formula	functional	remark	energy of formation from the elements [eV/atom]
amorphous Al26Sb31Zr43	ML-r2SCAN+rVV10	a learned potential made the glass	-0.44
melt-quenched amorphous Si25.2Li5.2Zr3.3Sr3.3O63	ML-r2SCAN+rVV10	a learned potential made the glass	-3.03
melt-quenched amorphous Te22.9Sc11.4Zn1.4O64.3	ML-r2SCAN+rVV10	a learned potential made the glass	-1.88
amorphous Al59C23N14B4 at 2.284 g/cm³	ML-r2SCAN+rVV10	a learned potential made the glass	-0.20
melt-quenched amorphous silicon-nitrogen-oxygen (40 at.% Si, 51 at.% N and 9 at.% O, density 2.877 g/cm³)	ML-r2SCAN+rVV10	a learned potential made the glass	-1.37
melt-quenched amorphous Si0.78N0.22:H (41 at.% H, density 1.885 g/cm³)	ML-r2SCAN+rVV10	a learned potential made the glass	-0.12
melt-quenched amorphous Zr30.8Ca3.8O65.4	ML-r2SCAN+rVV10	a learned potential made the glass	-3.64
amorphous iron-hafnium-phosphorus (51 at.% Fe, 11 at.% Hf and 38 at.% P)	ML-DFT-r2SCAN	a learned potential made the glass	-0.36
amorphous Lu68Nb32 oxide	ML-r2SCAN+rVV10	a learned potential made the glass	-3.48
amorphous tantalum-nickel-zirconium-aluminum (57 at.% Ta, 29 at.% Ni, 10 at.% Zr and 4 at.% Al)	ML-DFT-r2SCAN	a learned potential made the glass	-0.03
amorphous Si89Hf11 oxynitride with 15% N	ML-r2SCAN+rVV10	a learned potential made the glass	-2.69
amorphous As54Ge15W21Se10	ML-r2SCAN+rVV10	a learned potential made the glass	0.00
melt-quenched amorphous Si18.1Ca14.4Sr14O31N22.5	ML-r2SCAN+rVV10	a learned potential made the glass	-2.35
melt-quenched amorphous SiN0.235 (density 2.540 g/cm³)	ML-r2SCAN+rVV10	a learned potential made the glass	-0.10
melt-quenched amorphous Nb22.8Y8O69.1	ML-r2SCAN+rVV10	a learned potential made the glass	-3.11
melt-quenched amorphous arsenic-boron-carbon-nitrogen (31 at.% As, 26 at.% B, 27 at.% C and 16 at.% N, density 2.426 g/cm³)	ML-r2SCAN+rVV10	a learned potential made the glass	-0.01
melt-quenched amorphous Ti21.6La12.8Hf1.1O64.5	ML-r2SCAN+rVV10	a learned potential made the glass	-3.56
amorphous manganese-nickel-phosphorus (45 at.% Mn, 42 at.% Ni and 13 at.% P)	ML-DFT-r2SCAN	a learned potential made the glass	-0.21
melt-quenched amorphous germanium-silicon-tellurium-selenium (18 at.% Ge, 10 at.% Si, 39 at.% Te and 33 at.% Se)	ML-r2SCAN+rVV10	a learned potential made the glass	-0.11
melt-quenched amorphous tungsten-antimony-selenium (21 at.% W, 33 at.% Sb and 46 at.% Se)	ML-r2SCAN+rVV10	a learned potential made the glass	-0.24
melt-quenched amorphous zirconium-silicon-boron-nitrogen (23 at.% Zr, 42 at.% Si, 28 at.% B and 7 at.% N, density 2.307 g/cm³)	ML-r2SCAN+rVV10	a learned potential made the glass	-0.24
amorphous Nb42H32B15N11 at 2.027 g/cm³	ML-r2SCAN+rVV10	a learned potential made the glass	-0.37
amorphous Si55Hf38Al7 oxide	ML-r2SCAN+rVV10	a learned potential made the glass	-3.22
amorphous iron-zirconium-cobalt-boron (75 at.% Fe, 11 at.% Zr, 6 at.% Co and 8 at.% B)	ML-DFT-r2SCAN	a learned potential made the glass	0.05
melt-quenched amorphous Ca16.4W14Al4.5O65.1	ML-r2SCAN+rVV10	a learned potential made the glass	-2.85
melt-quenched amorphous Ca31Hf7.9Si4.8O56.3	ML-r2SCAN+rVV10	a learned potential made the glass	-3.30
melt-quenched amorphous Si32.2Y1.3O66.4	ML-r2SCAN+rVV10	a learned potential made the glass	-3.00
melt-quenched amorphous Sn18.3W8.3Ti4O69.4	ML-r2SCAN+rVV10	a learned potential made the glass	-2.06
melt-quenched amorphous tin-gallium-arsenic-tellurium (31 at.% Sn, 20 at.% Ga, 25 at.% As and 24 at.% Te)	ML-r2SCAN+rVV10	a learned potential made the glass	-0.09
amorphous Sb64Zn36 oxide	ML-r2SCAN+rVV10	a learned potential made the glass	-1.55
melt-quenched amorphous germanium-arsenic-selenium (31 at.% Ge, 52 at.% As and 17 at.% Se)	ML-r2SCAN+rVV10	a learned potential made the glass	0.03
melt-quenched amorphous Si25La5.5Zr3.8O65.8	ML-r2SCAN+rVV10	a learned potential made the glass	-3.17